compound & space group & functional & refractive index n (λ → ∞) \\
\hline
monoclinic BaWCl7 & P21/c, no. 14 & ML-r2SCAN+U shifted to the HSE06 gap & 2.09 \\
rhombohedral C18H48Fe4Sn & R3, no. 146 & ML-r2SCAN+rVV10 shifted to the HSE06 gap & 1.72 \\
orthorhombic RbAs4O6(N3) & Pnnm, no. 58 & ML-r2SCAN shifted to the HSE06 gap & 1.85 \\
CaCdPoS & P63mc & ML-r2SCAN+rVV10 shifted to the HSE06 gap & 2.66 \\
rhombohedral CaY2O(BO3)2 & R32, no. 155 & ML-r2SCAN+U shifted to the HSE06 gap & 1.70 \\
rhombohedral HgCd4Te5 & R3m, no. 160 & ML-r2SCAN shifted to the HSE06 gap with spin–orbit coupling & 2.91 \\
C13H9N3O & Cc & ML-r2SCAN shifted to the HSE06 gap & 1.88 \\
CaHfBe2Te4Se & C2/m & ML-r2SCAN shifted to the HSE06 gap with spin–orbit coupling & 3.08 \\
CsYCdTe3 & Cmcm & ML-r2SCAN+rVV10 shifted to the HSE06 gap & 2.52 \\
monoclinic ThAl3Po3Sb2At6 & Cm, no. 8 & ML-r2SCAN+rVV10 shifted to the HSE06 gap & 2.92 \\
BaAg2ZrTe4 & I222 & ML-r2SCAN+rVV10 shifted to the HSE06 gap & 3.04 \\
monoclinic SrHg2Br6 & C2/m, no. 12 & ML-r2SCAN+rVV10 shifted to the HSE06 gap & 1.99 \\
monoclinic potassium hexafluorovanadate(V) & C2/m, no. 12 & ML-r2SCAN shifted to the HSE06 gap & 1.63 \\
monoclinic CuMnScSe3 & P21/m, no. 11 & ML-r2SCAN shifted to the HSE06 gap & 2.95 \\
monoclinic TlHfVO6 & C2, no. 5 & ML-r2SCAN shifted to the HSE06 gap & 2.25 \\
cubic Fr3IrF7 & Ia-3d, no. 230 & ML-r2SCAN shifted to the HSE06 gap & 1.562 \\